Formula; Symmetry; Functional; Absorption cross section per unit volume of a small sphere in water from 400 to 700 nm [μm²/μm³]
CuO4Ca; P4/mmm, #123; ML-r²SCAN; 30
Ca2Pd2Ag; C2/c, #15; ML-r²SCAN; 26
MgNi6Sn6; P6/mmm, #191; ML-r²SCAN; 14
Hf4TaTiAs2C3; P-3m1, #164; ML-r²SCAN; 16
La2RaFe3Si4; P-4m2, #115; ML-r²SCAN; 16
Sr15Ta2AlZn3Rh6; P63/mmc, #194; ML-r²SCAN; 25
Al5Fe7Ag4Pd3S2; C2, #5; ML-r²SCAN; 18
LaSc16Bi7Sb2Te6; R-3m; ML-r2SCAN+rVV10; 13
AuSiPt; C2/m; ML-r2SCAN+rVV10; 15
Hf5ZrN6; C2/m, #12; ML-r²SCAN; 45
BaRuSn5; P4/mmm, #123; ML-r²SCAN; 13
Ag2AuGaTe4; I-42m, #121; ML-r2SCAN+rVV10; 10
Ti2Ni3Ga; P4mm, #99; ML-r²SCAN; 8.3
Pd6AgCu5; Immm, #71; ML-r²SCAN; 20
V3W2Mo3; Immm, #71; ML-r²SCAN; 10
LaIr3Pd2; P6/mmm; ML-r²SCAN; 13
Nb3GaBi5; P6/mmm, #191; ML-r2SCAN+rVV10; 11
Ba2Pt2Au; Immm, #71; ML-r²SCAN; 16
ZnGaSn3PPt5; P4/mmm, #123; ML-r²SCAN; 16
Mn6Cd2In9BiSb2; I41md, #109; ML-r²SCAN; 12
Ta14NbSn; I4/mmm, #139; ML-r²SCAN; 16
Dy2B4Ge; Immm; ML-r²SCAN; 17
Ca6Zn3Fe4Pt2; Immm, #71; ML-r²SCAN; 24
Sr2RhPdV4; Amm2, #38; ML-r²SCAN; 16
MgZrGa2Cu2; P4/mnc, #128; ML-r²SCAN; 14
CoRhIr6; P4/mmm, #123; ML-r²SCAN; 7.0
Pt4C2Zn; R-3m, #166; ML-r²SCAN; 16
HfAlZn2SiSn; Pnma; ML-r²SCAN; 9
Sb3Te7; R-3m, #166; ML-r2SCAN+rVV10; 7.4
Hf6Zn5Si; Cmmm, #65; ML-r²SCAN; 13
Y2Cr3Pd16Ru6Rh6; Cmcm, #63; ML-r²SCAN; 11
Sn3Zn5; Cmmm, #65; ML-r²SCAN; 5.6